Surrogate-model predictions

With ML-r2SCAN, we obtain for substitutional Si on the Zn sublattice diffusing with a Zn vacancy in charge state -2 in ZnS (F-43m) (zinc-blende) an activation energy for migration of 1.76 eV.
Calculations on interstitial As with charge +1 in wurtzite AlN with ML-HSE06 yield a migration barrier of 1.25 eV.
With ML-estimated r2SCAN, we obtain for the -1 state of As_O + V_O complex in rock-salt MgO a rate-limiting migration barrier of 4.71 eV.
Calculations on Pt in interstitial configuration carrying total charge 0 in rutile SnO2 with ML-predicted r2SCAN yield a migration barrier of 0.78 eV.
With ML-estimated r2SCAN, we obtain for Se atom at an interstitial site carrying total charge +2 in Ga2O3 (C2/m) (β-phase) a migration barrier of 0.6 eV.
With estimated r2SCAN, we obtain for Ru_i carrying total charge 0 in MoS2 (bulk 2H) a migration barrier of 1.31 eV.
Calculations on migration of interstitial zirconium in WS2 (P63/mmc) (bulk 2H, charge +2) with ML-predicted HSE06 yield a long-range migration barrier of 1.55 eV.
With estimated r2SCAN, we obtain for the Mo interstitial carrying total charge +6 in TiO2 (P42/mnm) (rutile) a rate-limiting migration barrier of 1.34 eV.
With ML-r2SCAN, we obtain for Sb_int^+5 in rutile GeO2 a migration energy of 2.05 eV.
With estimated r2SCAN, we obtain for Se substituting O and migrating via a O vacancy with charge -2 in SiO2 (α-quartz) a migration barrier of 4.93 eV.
Calculations on the C_Si-V_Si pair in CoSi2 (fluorite-type) with surrogate r2SCAN yield a migration barrier of 1.69 eV.
Calculations on gold migration by the interstitial mechanism in CdTe (F-43m) (zinc-blende, charge -1) with ML-predicted r2SCAN yield a kinetic barrier to long-range diffusion of 0.69 eV.
Calculations on Re migration by the interstitial mechanism in BN (F-43m) (zinc-blende, charge 0) with ML-r2SCAN yield a migration barrier of 1.97 eV.
Calculations on Re_Ga bound to a nearest-neighbour Ga vacancy [+2] in GaSb (F-43m) (zinc-blende) with ML-HSE06 yield a migration barrier of 2.01 eV.
Calculations on interstitial In diffusion in SiC (F-43m) (3C, charge 0) with surrogate HSE06 yield a migration enthalpy of 1.69 eV.
With estimated r2SCAN, we obtain for the Pt_Si-V_Si pair in orthorhombic NiSi a migration barrier of 1.92 eV.
Calculations on the +2 state of the Ba interstitial in CaF2 (Fm-3m) (fluorite-type) with ML-estimated r2SCAN yield a diffusion barrier of 2.45 eV.
Calculations on the interstitial P atom in the -1 charge state in zinc-blende ZnTe with ML-r2SCAN yield a migration barrier of 0.62 eV.
Calculations on interstitial Ge in the +4 charge state in zinc-blende GaAs with ML-r2SCAN yield a migration enthalpy of 1.64 eV.
With ML-estimated r2SCAN, we obtain for diffusing Cr interstitials [+2] in α-Al2O3 a diffusion barrier of 3.7 eV.
With estimated HSE06, we obtain for the +4 state of interstitial Ti in BeO (P63mc) (wurtzite) an activation energy for migration of 2.46 eV.
Calculations on the Sn interstitial [-2] in AlAs (F-43m) (zinc-blende) with ML-HSE06 yield a migration enthalpy of 1.13 eV.
With ML-estimated r2SCAN, we obtain for P in interstitial configuration with charge -1 in cuprite Cu2O a migration barrier of 0.81 eV.
Calculations on I_i in the +1 charge state in InGaAs2 (ordered zinc-blende) with surrogate HSE06 yield a diffusion barrier of 0.85 eV.
Calculations on Hf on interstitial sites, q = +2 in C (diamond-cubic) with ML-r2SCAN yield an activation energy for migration of 2.75 eV.
Calculations on Hf_int in charge state 0 in Sc2O3 (bixbyite) with ML-predicted r2SCAN yield a migration barrier of 2.06 eV.
Calculations on Ge in interstitial configuration with charge -2 in ZrO2 (monoclinic) with ML-r2SCAN yield a migration barrier of 1.98 eV.
Calculations on Si-site Mo with an adjacent Si vacancy in NiSi2 (Fm-3m) (fluorite-type) with surrogate r2SCAN yield a diffusion barrier of 1.95 eV.
Calculations on Al_In + V_In complex in charge state -3 in InP (F-43m) (zinc-blende) with ML-predicted HSE06 yield a migration enthalpy of 2.37 eV.
Calculations on the interstitial Br atom carrying total charge -1 in LaAlO3 (rhombohedral) with surrogate r2SCAN yield a migration energy of 1.12 eV.
With surrogate r2SCAN, we obtain for platinum migration by the interstitial mechanism in YF3 (Pnma) (orthorhombic, charge +2) a rate-limiting migration barrier of 1.94 eV.
Calculations on the +2 state of the Zr interstitial in BAs (F-43m) (zinc-blende) with ML-estimated r2SCAN yield an activation energy for migration of 2.65 eV.